Surrogate-model predictions for real and hypothetical materials (not calculations).

Q: What does ML-r2SCAN give for tetragonal CdBeGe2P4 (I-4)?
A: The mean lattice thermal conductivity with one isotope of each element at 300 K by the Boltzmann equation in r2SCAN is 22 W/(m K).

Task: estimate the ML-r2SCAN+rVV10 result for SrMgSb4 (P41) (temperature: 300).
Answer: mean lattice thermal conductivity with one isotope of each element at 300 K by the Boltzmann equation in r2SCAN 0.9 W/(m K)